{"formula": "Pd2Si/c-BN(001)", "xc": "ML-DFT (r2SCAN)", "γ_int [J m-2]": 4.70}
{"formula": "Re3B/BeTe(001)", "xc": "ML-DFT (r2SCAN)", "γ_int [J m-2]": 2.20}
{"formula": "HfMo2/Si(100)", "xc": "ML-DFT (r2SCAN)", "γ_int [J m-2]": 0.22}
{"formula": "Sc3RuC4/CdZnTe2(001)", "xc": "ML-DFT (r2SCAN)", "γ_int [J m-2]": -0.26}
{"formula": "CoGa/GaSb(110)", "xc": "ML-DFT (r2SCAN)", "γ_int [J m-2]": 0.85}
{"formula": "VP/Ge(100)", "xc": "ML-DFT (r2SCAN)", "γ_int [J m-2]": 1.60}
{"formula": "Ti2N/InGaP2(110)", "xc": "ML-DFT (r2SCAN)", "γ_int [J m-2]": 0.74}
{"formula": "Er/AlGaN2(0001)", "xc": "ML-DFT (r2SCAN)", "γ_int [J m-2]": -2.28}
{"formula": "NbH2/diamond(111)", "xc": "ML-DFT (r2SCAN)", "γ_int [J m-2]": 2.74}
{"formula": "Y5Ge3 on InGaP2(001)", "xc": "ML-DFT (r2SCAN)", "γ_int [J m-2]": -1.14}
{"formula": "PdIn/AlGaAs2(110)", "xc": "ML-DFT (r2SCAN)", "γ_int [J m-2]": 0.85}
{"formula": "LuB2 on AlGaSb2(110)", "xc": "ML-DFT (r2SCAN)", "γ_int [J m-2]": 1.12}
{"formula": "Mo3Si/BP(001)", "xc": "ML-DFT (r2SCAN)", "γ_int [J m-2]": 1.79}
{"formula": "Hf2Ga3/Cd2SeTe(110)", "xc": "ML-DFT (r2SCAN)", "γ_int [J m-2]": 0.75}
{"formula": "MoB/GaP(100)", "xc": "ML-DFT (r2SCAN)", "γ_int [J m-2]": 1.78}
{"formula": "V3Rh/ZnSe(110)", "xc": "ML-DFT (r2SCAN)", "γ_int [J m-2]": 1.25}
{"formula": "ReB2 on 6H-SiC(0001)", "xc": "ML-DFT (r2SCAN)", "γ_int [J m-2]": 2.67}
{"formula": "TaB/GaN(0001)", "xc": "ML-DFT (r2SCAN)", "γ_int [J m-2]": 1.69}
{"formula": "Sr/InP(110)", "xc": "ML-DFT (r2SCAN)", "γ_int [J m-2]": -2.51}
{"formula": "ScNi/GaN(0001)", "xc": "ML-DFT (r2SCAN)", "γ_int [J m-2]": -0.20}
{"formula": "Hf5Si3 on Ga2AsP(110)", "xc": "ML-DFT (r2SCAN)", "γ_int [J m-2]": 0.51}
{"formula": "LaSi/AlGaN2(10-10)", "xc": "ML-DFT (r2SCAN)", "γ_int [J m-2]": 0.66}
{"formula": "TiSi on CdSe(000-1)", "xc": "ML-DFT (r2SCAN)", "γ_int [J m-2]": 0.23}
{"formula": "Ni2In3 on Cd2SeTe(001)", "xc": "ML-DFT (r2SCAN)", "γ_int [J m-2]": 0.66}